# Learned estimates of DFT results for materials that may not exist (not calculations)

- Y(0001) on β-YF3-type YF$_{3}$(010): ML-r²SCAN+rVV10 (remark: this method failed a lab check) work of separation 0.9 J/m²
- Ga(010) on C-terminated tungsten carbide-type WC(0001): ML-r²SCAN+rVV10 (remark: this method failed a lab check) work of separation 3.9 J/m²
- Ag(001) on β-YF3-type YF$_{3}$(010): ML-r²SCAN+rVV10 (remark: this method failed a lab check) work of separation 0.4 J/m²
- Ag(111) on C40-type VSi$_{2}$(11$\bar{2}$1): ML-r²SCAN+rVV10 (remark: this method failed a lab check) work of separation 2.1 J/m²
- Sb(0001) on V2C(111) (ζ-Fe2N structure): ML-r²SCAN+rVV10 (remark: this method failed a lab check) work of separation 2.0 J/m²
- RuAl(110) on TiO2-terminated cubic perovskite-type BaTiO$_{3}$(001): ML-r²SCAN+rVV10 (remark: this method failed a lab check) work of separation 2.0 J/m²
- Rh(111) on fluorite-type SrF$_{2}$(111): ML-r²SCAN+rVV10 (remark: this method failed a lab check) work of separation 0.6 J/m²
- Na(110) on MoO2(−101) (tugarinovite structure): ML-r²SCAN+rVV10 (remark: this method failed a lab check) work of separation 1.4 J/m²
- Ce(111) on scheelite-type LiYF$_{4}$(112): ML-r²SCAN+rVV10 (remark: this method failed a lab check) work of separation 0.7 J/m²
- W(110) on CrB-type NbB(010): ML-r²SCAN+rVV10 (remark: this method failed a lab check) work of separation 5.1 J/m²
- Ir(001) on antifluorite-type Na$_{2}$O(110): ML-r²SCAN+rVV10 (remark: this method failed a lab check) work of separation 1.8 J/m²
- Nb(110) on Co2Si-type Ni$_{2}$Si(100): ML-r²SCAN+rVV10 (remark: this method failed a lab check) work of separation 4.3 J/m²
- Li(110) on Pd2Si(0001) (Fe2P structure): ML-r²SCAN+rVV10 (remark: this method failed a lab check) work of separation 2.3 J/m²
- Cu(111) on C-terminated antiperovskite-type Ti$_{3}$AlC(111): ML-r²SCAN+rVV10 (remark: this method failed a lab check) work of separation 3.6 J/m²
- Al(111) on Fe2P-type Pd$_{2}$Si(11$\bar{2}$1): ML-r²SCAN+rVV10 (remark: this method failed a lab check) work of separation 2.6 J/m²
- Pd(111) on fluorite-type NiSi$_{2}$(110): ML-r²SCAN+rVV10 (remark: this method failed a lab check) work of separation 4.1 J/m²
- V(110) on Sr-terminated orthorhombic perovskite-type SrHfO$_{3}$(010): ML-r²SCAN+rVV10 (remark: this method failed a lab check) work of separation 1.4 J/m²
- Ni(001) on C(001) (diamond type): ML-r²SCAN+rVV10 (remark: this method failed a lab check) work of separation 4.1 J/m²
- Ni(001) on MoB(112) (α-MoB structure): ML-r²SCAN+rVV10 (remark: this method failed a lab check) work of separation 4.7 J/m²
- Sn(100) on FeB-type TiSi(210): ML-r²SCAN+rVV10 (remark: this method failed a lab check) work of separation 1.5 J/m²
- AgMg(110) on berlinite-type AlPO$_{4}$(10$\bar{1}$2): ML-r²SCAN+rVV10 (remark: this method failed a lab check) work of separation 0.7 J/m²
- Zn(0001) on TaC(110) (rock salt structure): ML-r²SCAN+rVV10 (remark: this method failed a lab check) work of separation 2.8 J/m²
- Ru(0001) on ScB2(10−11) (aluminium diboride structure): ML-r²SCAN+rVV10 (remark: this method failed a lab check) work of separation 4.2 J/m²
- Pt(001) on anti-CdI2-type Ta$_{2}$C(01$\bar{1}$1): ML-r²SCAN+rVV10 (remark: this method failed a lab check) work of separation 5.1 J/m²
- In(101) on anti-CdI2-type Nb$_{2}$C(0001): ML-r²SCAN+rVV10 (remark: this method failed a lab check) work of separation 3.1 J/m²
- Fe(110) on NaF(110) (rock salt structure): ML-r²SCAN+rVV10 (remark: this method failed a lab check) work of separation 0.8 J/m²
- Sn(100) on thortveitite-type Sc$_{2}$Si$_{2}$O$_{7}$(111): ML-r²SCAN+rVV10 (remark: this method failed a lab check) work of separation 0.4 J/m²
- Ni(001) on orthorhombic perovskite-type CaTiO$_{3}$(001): ML-r²SCAN+rVV10 (remark: this method failed a lab check) work of separation 1.6 J/m²
- K(110) on scheelite-type SrMoO$_{4}$(112): ML-r²SCAN+rVV10 (remark: this method failed a lab check) work of separation 0.6 J/m²
- Ca(111) on orthorhombic perovskite-type YAlO$_{3}$(001): ML-r²SCAN+rVV10 (remark: this method failed a lab check) work of separation 1.5 J/m²
- Al(111) on YAlO3(010) (orthorhombic perovskite structure): ML-r²SCAN+rVV10 (remark: this method failed a lab check) work of separation 2.0 J/m²
- Ba(110) on PbWO4(101) (scheelite structure): ML-r²SCAN+rVV10 (remark: this method failed a lab check) work of separation 1.4 J/m²